Surrogate-model predictions

{"compound": "wurtzite AlN", "system": "Be on Al's site next to Fe on Al's site", "method": "estimated HSE06", "pair binding energy for a Fermi level at mid-gap [eV]": 0.11}
{"compound": "ZrSiO4", "space_group": "I41/amd", "system": "nearest-neighbor pair of a missing Zr atom and Sn in place of one Si atom", "method": "surrogate HSE06", "neutral binding energy [eV]": 1.07}